Estimates, from a fitted model

Each compound, then its ML-estimated longitudinal velocity [km/sec]
Ni4Sb5.73Sn6.27: 4.31
Zn0.6Ti0.4: 5.4
ZrSbOs: 4.83
Mg2Si0.39Ge0.036Sn0.564Sb0.01: 5.7
Li2MgGeS4: 5.3